Estimates for ideal, clean interfaces

Pm-3m VTc(100) on Fddd TiGe2(111)
functional: surrogate r2SCAN+rVV10
work of separation: 4.39 J/m²

TmMg(110) (Pm-3m) on a SiC(110) (F-43m) substrate
functional: surrogate r2SCAN+rVV10
remark: this method failed a lab check: work of separation
work of separation: 3.45 J/m²

Cmcm YSi(111) on Pnma Pt2Ge3(100)
functional: surrogate r2SCAN+rVV10
work of separation: 2.67 J/m²

Pm-3m TmMg(110) on I41/a BaMoO4(101)
functional: surrogate r2SCAN+rVV10
remark: this method failed a lab check: work of separation
work of separation: 1.17 J/m²